# Estimates from a network trained on simulations for possibly hypothetical materials (not first-principles results)

Mg14MnVO16 (space group Cm) / ML-r2SCAN+U shifted to the HSE06 gap / estimated onset above band gap: 1.36 eV
Y4Nb3InSe12 (space group R-3) / ML-r2SCAN shifted to the HSE06 gap / estimated onset above band gap: 0.10 eV
BiHg4Se2Cl5 (space group P21) / ML-r2SCAN+rVV10 shifted to the HSE06 gap / estimated onset above band gap: 0.24 eV
Mg30CdFeO32 (space group P4/mmm) / ML-r2SCAN+U shifted to the HSE06 gap / estimated onset above band gap: 2.30 eV
Ca(OH)Cl (space group P6_3mc) / ML-r2SCAN shifted to the HSE06 gap / estimated onset above band gap: 0.08 eV
C4H12PtNP5 (space group Cc) / ML-r2SCAN+rVV10 shifted to the HSE06 gap / estimated onset above band gap: 0.10 eV
Rb9BMoP4N2 (space group P2_1/c) / ML-r2SCAN shifted to the HSE06 gap / estimated onset above band gap: 0.21 eV
TlIn(BO3)2 (space group R-3) / ML-r2SCAN shifted to the HSE06 gap / estimated onset above band gap: 0.68 eV